Within ML-r²SCAN+rVV10, a-(ZnO)₀.₆₁(GeO₂)₀.₃₉ (remark: a learned potential made the glass) is found to have a formation energy of -1.7 eV/atom. a-Mn₄₀C₂₃N₂₈H₉ (mass density 3.148 g cm⁻³) was studied in ML-r²SCAN+rVV10 (remark: a learned potential made the glass), where its formation energy equals 0.1 eV/atom. Within ML-r²SCAN, amorphous Fe67B24Zr9 (remark: a learned potential made the glass) is found to have a formation energy of 0.0 eV/atom. Within ML-r²SCAN, a-Ni₄Si₇₂B₂₄ (remark: a learned potential made the glass) is found to have a formation energy of 0.2 eV/atom.